{"formula": "NdHg(100)/AgAlS2(101) stack", "xc": "ML-r2SCAN+rVV10 with HSE06 band edges", "remark": "this method failed a lab check; 4f levels left out", "n-type Schottky barrier [eV]": 0.7}
{"formula": "RuAl(110)/Bi2Te3(0001) stack", "xc": "ML-r2SCAN+rVV10 with HSE06 band edges", "remark": "this method failed a lab check", "n-type Schottky barrier [eV]": -0.6}
{"formula": "PtSb(10-11)/ilmenite-type CaSnO3(01-12) stack", "xc": "ML-r2SCAN+rVV10 with HSE06 band edges", "remark": "this method failed a lab check", "n-type Schottky barrier [eV]": 1.6}
{"formula": "YIr2(100)/cubic C(100) stack, coincidence cell 3", "xc": "ML-r2SCAN+rVV10 with HSE06 band edges", "remark": "this method failed a lab check", "n-type Schottky barrier [eV]": 4.2}
{"formula": "Au(111)/SrSi6N8(100) stack", "xc": "ML-r2SCAN+rVV10 with HSE06 band edges", "remark": "this method failed a lab check", "n-type Schottky barrier [eV]": 2.3}
{"formula": "Ti(0001)/PbZrO3(011) stack", "xc": "ML-r2SCAN+rVV10 with HSE06 band edges", "remark": "this method failed a lab check", "n-type Schottky barrier [eV]": 0.8}
{"formula": "TiSi2(010) (Cmcm)/NbFeSb(110) stack", "xc": "ML-r2SCAN+rVV10 with HSE06 band edges", "remark": "this method failed a lab check", "n-type Schottky barrier [eV]": 0.5}
{"formula": "P6/mmm YSi2(10-11) on P4/nmm AcOCl(001)", "xc": "ML-r2SCAN+rVV10 with HSE06 band edges", "remark": "this method failed a lab check", "n-type Schottky barrier [eV]": 1.8}
{"formula": "PtGe(001)/Cu2CdGeSe4(001) stack", "xc": "ML-r2SCAN+rVV10 with HSE06 band edges", "remark": "this method failed a lab check", "n-type Schottky barrier [eV]": 0.0}
{"formula": "TbTe(100)/Li2Te(111) stack", "xc": "ML-r2SCAN+rVV10 with HSE06 band edges", "remark": "this method failed a lab check; 4f levels left out", "n-type Schottky barrier [eV]": 0.9}
{"formula": "Pd3Te2(010)/V2O5(001) stack", "xc": "ML-r2SCAN+rVV10 with HSE06 band edges", "remark": "this method failed a lab check", "n-type Schottky barrier [eV]": 0.3}
{"formula": "P-6m2 MoP(10-11) on P-3m1 BaMg2Sb2(0001)", "xc": "ML-r2SCAN+rVV10 with HSE06 band edges", "remark": "this method failed a lab check", "n-type Schottky barrier [eV]": 0.4}